Q: What does ML-r2SCAN with HSE06 band edges give for Ti$_2$Ga in contact with AlN (10-10) (remark: this method failed a lab check)?
A: The Φ$_{Bn}$ is 2.3 eV.

Q: What does ML-r2SCAN give for amorphous Se93Ti7 oxynitride with 14% N (remark: a learned potential made the glass)?
A: The energy of formation is -1.4 eV/atom.

Q: What does an ML model of a dielectric-dependent hybrid with spin–orbit coupling give for Ba$_x$Pb$_{1-x}$TiO$_3$ (x = 0.5)/KNb$_x$Sb$_{1-x}$O$_3$ (x = 0.5) grown on SrZrO$_3$(001) (remark: this method failed a lab check)?
A: The valence band offset of Ba$_{0.5}$Pb$_{0.5}$TiO$_3$ with respect to KNb$_{0.5}$Sb$_{0.5}$O$_3$ is 0.9 eV.

Task: estimate the ML-r2SCAN+rVV10 result for amorphous Si46Ti38Ta16 oxide (remark: a learned potential made the glass).
Answer: density (d) 3.6 g/cm^3

Task: estimate the ML-r2SCAN+rVV10 result for rhombohedral Cu$_6$Zn$_3$As$_4$Se$_{12}$ (space group R3).
Answer: ΔH$_f$ -0.3 eV/atom

Q: What does ML-DD-RSH-CAM give for Mn on the W site (Mn$_\text{W}$) in orthorhombic yttrium oxytungstate (space group P2$_1$2$_1$2$_1$) (remark: further charges may be stable)?
A: The (1-/0) defect level above the top of the valence band is 1.7 eV.

Q: What does ML-r2SCAN+rVV10 give for TbTiSb (space group I4/mmm)?
A: The bulk elastic modulus is 86 GPa.

Task: estimate the ML-r2SCAN result for the (110) surface of MgFe2As3 (space group Pm-3).
Answer: OOH adsorption energy (r2SCAN) 2.6 eV

Q: What does ML-HSE06 with spin–orbit coupling give for MgS$_{1-x}$Se$_x$ (x = 0.6875)/GaAs$_{1-x}$Sb$_x$ (x = 0.4375) grown on InP(001) (remark: this method failed a lab check)?
A: The valence band offset of MgS$_{0.3125}$Se$_{0.6875}$ with respect to GaAs$_{0.5625}$Sb$_{0.4375}$ is -2.2 eV.

Q: What does ML-DD-RSH-CAM give for an In interstitial (In$_\text{i}$) in cubic strontium indium oxide (space group Fd-3m) (remark: further charges may be stable)?
A: The (0/1+) defect level above the top of the valence band is 4.7 eV.

Task: estimate the ML-r2SCAN result for tetragonal TiCu$_4$ZnIn$_2$ (space group P4/mmm).
Answer: bulk elastic modulus 123 GPa

Q: What does ML-r2SCAN give for the TlGa–amorphous HfSiO$_4$ interface (remark: a learned potential made the glass; this method failed a lab check)?
A: The eWF is 4.1 eV.

Task: estimate the ML-r2SCAN+rVV10 result for melt-quenched amorphous Sn$_{0.48}$Zn$_{0.28}$In$_{0.24}$O$_{1.6}$ (remark: a learned potential made the glass).
Answer: formation energy E$_f$ -1.7 eV/atom

Q: What does ML-r2SCAN give for monoclinic BaScTiN$_3$ (space group C2/c)?
A: The estimated bandgap energy is 1.5 eV.

Task: estimate the ML-r2SCAN result for crystalline Fe on amorphous ZrO2 with 4.5 O/nm² between them (remark: a learned potential made the glass; this method failed a lab check).
Answer: eWF 4.6 eV

Task: estimate the ML model of the study of a defect (r2SCAN, against HSE06's band edges, with one trapped carrier's self-interaction removed) result for H at an interstitial site (H$_\text{i}$) in triclinic ZnAlRhO$_4$ (space group P-1) (remark: further charges may be stable).
Answer: defect formation energy E$_f$ (E$_F$ at midgap, most favorable chemical potentials) 1.7 eV

Q: What does ML-r2SCAN give for the (103) surface of In2MoN (space group Immm)?
A: The r²SCAN ΔE$_{ads}$(F) is -1.2 eV.

Q: What does ML-r2SCAN+rVV10 give for orthorhombic CsHoSiTe$_4$ (space group P2$_1$2$_1$2$_1$) (remark: without LO-TO splitting)?
A: The top zone-centre optical mode is 372 cm⁻¹.

Task: estimate the ML-r2SCAN result for rhombohedral Fe$_3$Co$_3$Ni$_2$ (space group R-3m).
Answer: plasma frequency ω$_p$ 6.6 eV

Q: What does ML-r2SCAN give for Ca6Au5 (space group Immm)?
A: The ΔH$_f$ is -0.7 eV/atom.

Task: estimate the ML model of the study of adsorption in HSE06 (starting from r2SCAN's structures) result for a (110)-oriented surface of cubic Gd$_3$SnN (space group Pm-3m).
Answer: nitrogen adsorption energy calculated with the HSE06 hybrid functional -1.6 eV

Q: What does ML-HSE06 give for cubic Cd$_2$CrSbO$_6$ (space group Fm-3m)?
A: The optical permittivity ε$_{opt}$ is 4.6.

Q: What does ML-r2SCAN+rVV10 give for melt-quenched amorphous Zn$_{0.6}$Si$_{0.4}$O$_{1.4}$ (remark: a learned potential made the glass)?
A: The modulus of elasticity is 78 GPa.

Task: estimate the ML-r2SCAN result for tetragonal CaYSc$_5$C$_2$F$_3$ (space group P4/nmm).
Answer: G-modulus 55 GPa

Q: What does ML-r2SCAN give for the (101) surface of Ba2N2S (space group C2/c)?
A: The ionization energy is 2.4 eV.

Q: What does ML-r2SCAN give for the (110) surface of CaLa3Pd4 (space group Im-3m)?
A: The work function Φ is 2.8 eV.

Q: What does ML-r2SCAN+U give for monoclinic PbAu$_2$(AsO$_4$)$_2$(OH)$_2$ (space group C2/m) (at 300 K)?
A: The phonon thermal conductivity of the isotopically pure crystal is 2.0 W m-1 K-1.

Q: What does ML-r2SCAN give for Zr3Au (space group Pm-3n)?
A: The average linear thermal expansion coefficient at 300 K is 8 ppm/K.

Q: What does ML-r2SCAN+rVV10 give for melt-quenched amorphous Si$_{0.56}$Mg$_{0.31}$Al$_{0.13}$O$_{1.625}$ (remark: a learned potential made the glass)?
A: The modulus of elasticity is 89 GPa.

Q: What does ML-HSE06 with spin–orbit coupling give for InAs/In$_{0.0625}$Ga$_{0.9375}$As$_{0.4375}$P$_{0.5625}$ grown on In$_{0.77}$Ga$_{0.23}$P(110) (remark: this method failed a lab check)?
A: The conduction band offset of In$_{0.0625}$Ga$_{0.9375}$As$_{0.4375}$P$_{0.5625}$ with respect to InAs is 0.4 eV.

Task: estimate the ML-r2SCAN result for a (20-1)-oriented surface of monoclinic YAuZn (space group C2/m).
Answer: work function Φ 3.2 eV

Q: What does ML-r2SCAN give for tetragonal YZrMnAl$_6$Pt$_2$ (space group I4/mmm)?
A: The plasma frequency ω$_p$ is 3.1 eV.